crystal, space group, theory, E_f [eV/atom]
Mo2O11As2, Pc, ML-r²SCAN+U, -1.63
Ge12H16Cs2N12O16Zn, C2/m, ML-r²SCAN+rVV10, -1.01
Mg3SiNiSb4, P4, ML-rev-vdW-DF2, -0.12
Cs2Tl2SnTe2Se2, P4/nbm, ML-r²SCAN+rVV10, -0.77